Output of a DFT surrogate for real and hypothetical materials (not first-principles results).

Within ML-r2SCAN+rVV10, Ba(110) on Mo-ended SrMoO3(001) (cubic perovskite structure) (remark: this method failed a lab check) is found to have a reversible work per unit area to separate the interface into two free surfaces of 2.10 J/m^2. Within ML-r2SCAN+rVV10, the interface between CuPd(110) and fluorite-type CdF2(111) (remark: this method failed a lab check) is found to have a reversible work per unit area to separate the interface into two free surfaces of 0.84 J/m^2. Os(0001) on YF3(001) (β-YF3 structure) was studied in ML-r2SCAN+rVV10 (remark: this method failed a lab check), where its reversible work per unit area to separate the interface into two free surfaces equals 0.75 J/m^2. the interface between TiAl(101) and Fe2P-type Pd2Si(11−21) was studied in ML-r2SCAN+rVV10 (remark: this method failed a lab check), where its reversible work per unit area to separate the interface into two free surfaces equals 3.39 J/m^2. the interface between Pb(001) and C(111) (diamond type) was studied in ML-r2SCAN+rVV10 (remark: this method failed a lab check), where its reversible work per unit area to separate the interface into two free surfaces equals 0.43 J/m^2. the interface between Cu(001) and rutile-type SnO2(110) was studied in ML-r2SCAN+rVV10 (remark: this method failed a lab check), where its reversible work per unit area to separate the interface into two free surfaces equals 1.74 J/m^2. the interface between Rh(001) and zircon-type YVO4(110) was studied in ML-r2SCAN+rVV10 (remark: this method failed a lab check), where its reversible work per unit area to separate the interface into two free surfaces equals 1.26 J/m^2. the interface between Sb(0001) and Sn-terminated 211 MAX-type Zr2SnC(0001) was studied in ML-r2SCAN+rVV10 (remark: this method failed a lab check), where its reversible work per unit area to separate the interface into two free surfaces equals 0.79 J/m^2.